The numbers that follow are not calculations or measurements: all are machine-learned estimates of what the specified method would give. Some random noise has been added.

The estimated r2SCAN data give the relaxed work of separation for CuAu(101) deposited over Zr at a dose of 3.2e14 cm^-2 on 4H-type SiC(10-10) (remark: not checked against measurements) as 2.4 J/m².
With exchange and correlation described by estimated r2SCAN, the segregation energy per dopant atom for Zr at an interstitial site placed at the ReSi-on-Si(111) interface (remark: an idealized interface) is about -1.7 eV.
Method: estimated r2SCAN; property: segregation energy (minimum dopant energy over interface sites minus its energy within the semiconductor); structure: Ga on a host lattice site at the interface that Si(110) forms with YRh<sub>5</sub> (relaxed from COD 1523668) (remark: an idealized interface); value: about -1.2 eV.
For reference, the estimated r2SCAN interfacial dopant segregation energy for the ZrPt<sub>3</sub>/SiGe(110) interface with an extra Mo atom between lattice sites (remark: an idealized interface) is about -1.52 eV.
As for a vacancy of O next to Ti on Hf's site in HfO2 (Pca21), the binding energy Eb for neutral defects (isolated defects minus complex) with estimated HSE06 comes out at 0.97 eV.
Our estimated r2SCAN estimate of the bulk-to-interface transfer energy (dopant energy at the best interface site minus that in the semiconductor) for a single N interstitial at an interface site in the TiCu (relaxed from COD 1524654)/Si(001) stack (remark: an idealized interface) is about -1.74 eV.
The estimated r2SCAN data give the relaxed separation work for Y(0001)/YF<sub>3</sub>(010) with 4.5 atoms of B per square nanometre between film and substrate (remark: not checked against measurements) as 0.9 J/m².
When Bi substituting for Ge sitting between the ZrN film and the Ge(001) surface (remark: an idealized interface) is treated with estimated r2SCAN, the minimum segregation energy (interface minus semiconductor interior, at the most favourable site) is about -1.9 eV.
The estimated r2SCAN value of the minimum segregation energy (interface minus semiconductor interior, at the most favourable site) for the Ta interstitial at the Si(001) face beneath a layer of TaMoN (remark: an idealized interface) is -2.72 eV.
The value we adopt for the estimated r2SCAN interface segregation energy (lowest-energy interface site minus semiconductor bulk site) of an extra Ta atom between lattice sites located at the Si(111)/Sc<sub>5</sub>Si<sub>3</sub> (Mn5Si3 type) boundary (remark: an idealized interface) is about -2.6 eV.
What does estimated r2SCAN give for the segregation energy (best interface site versus semiconductor bulk, negative values favour pile-up) of an interface between a-ScTaO<sub>4</sub> and Si(001) containing substitutional Te (remark: an idealized interface; a learned potential made the glass)? -2.3 eV.
